zirconium silicon sulfide–1L-GeSe interface by ML-r2SCAN+rVV10 → unrelaxed work of separation 0.4 J/m²
titanium carbide (100)–1L-GaS interface by ML-r2SCAN+rVV10 → unrelaxed work of separation 0.4 J/m²
hafnium nitride (100)–1L-WSi<sub>2</sub>N<sub>4</sub> interface by ML-r2SCAN+rVV10 → unrelaxed work of separation 0.7 J/m²
copper(110)–1L-PdS<sub>2</sub> interface by ML-r2SCAN+rVV10 → unrelaxed work of separation 1.3 J/m²
thallium(0001)–1L-Bi<sub>2</sub>Se<sub>3</sub> interface by ML-r2SCAN+rVV10 → unrelaxed work of separation 0.5 J/m²
monolayer WSe2 on 1T-TaS2 by ML-r2SCAN+rVV10 → unrelaxed work of separation 0.3 J/m²
titanium ditelluride–1L-ZrS<sub>2</sub> interface by ML-r2SCAN+rVV10 → unrelaxed work of separation 0.3 J/m²
cobalt(10-10)–1L-BiOCl interface by ML-r2SCAN+rVV10 → unrelaxed work of separation 0.5 J/m²
rhodium(100)–1L-GaTe interface by ML-r2SCAN+rVV10 → unrelaxed work of separation 1.6 J/m²
tantalum(110)–1L-MoS<sub>2</sub> interface by ML-r2SCAN+rVV10 → unrelaxed work of separation 2.4 J/m²
nickel disilicide (110)–1L-arsenene interface by ML-r2SCAN+rVV10 → unrelaxed work of separation 0.6 J/m²
titanium carbide (100)–1L-SnSe<sub>2</sub> interface by ML-r2SCAN+rVV10 → unrelaxed work of separation 0.6 J/m²
silver(110)–1L-SnSe<sub>2</sub> interface by ML-r2SCAN+rVV10 → unrelaxed work of separation 1.1 J/m²
niobium diselenide–1L-SnS<sub>2</sub> interface by ML-r2SCAN+rVV10 → unrelaxed work of separation 0.2 J/m²
monolayer ZrSe2 on Pt3Sn(111) by ML-r2SCAN+rVV10 → unrelaxed work of separation 1.0 J/m²
palladium ditelluride–1L-MoSSe (S side down) interface by ML-r2SCAN+rVV10 → unrelaxed work of separation 0.3 J/m²
monolayer HfSe2 on TaN(110) by ML-r2SCAN+rVV10 → unrelaxed work of separation 1.6 J/m²
vanadium diselenide–1L-h-BN interface by ML-r2SCAN+rVV10 → unrelaxed work of separation 0.3 J/m²
monolayer BiOBr on graphite by ML-r2SCAN+rVV10 → unrelaxed work of separation 0.3 J/m²
Nb<sub>2</sub>CS<sub>2</sub>–1L-WS<sub>2</sub> interface by ML-r2SCAN+rVV10 → unrelaxed work of separation 0.3 J/m²
thallium(10-10)–1L-ZrS<sub>3</sub> interface by ML-r2SCAN+rVV10 → unrelaxed work of separation 0.4 J/m²
molybdenum(111)–1L-α-In<sub>2</sub>Se<sub>3</sub> (tetrahedral indium down) interface by ML-r2SCAN+rVV10 → unrelaxed work of separation 4.8 J/m²
monolayer SnO on Au(100) by ML-r2SCAN+rVV10 → unrelaxed work of separation 1.3 J/m²
Pt<sub>3</sub>Sn(111)–1L-antimonene interface by ML-r2SCAN+rVV10 → unrelaxed work of separation 1.7 J/m²